compound & symmetry & case & functional & remark & result \\
\hline
tetragonal strontium chlorofluoride & P4/nmm & H interstitial (H_i) & ML-r²SCAN with HSE06 band edges & further charges may be stable & (+/0) defect level above the top of the valence band 4.5 eV \\
film of PtSn2 on gallium nitride (0001) & - & - & ML-r²SCAN with HSE06 band edges & this method failed a lab check & n-SBH 0.9 eV \\
P4mm BaTiO3(110) on P63/mmc AgCoO2(10-10) & - & - & ML-r²SCAN+rVV10 with HSE06 band edges & - & barrier height for holes going from the film to the substrate -1.4 eV \\
YIr on Cd2SeTe(001) & - & - & ML-r²SCAN with HSE06 band edges & this method failed a lab check & n-SBH -0.2 eV \\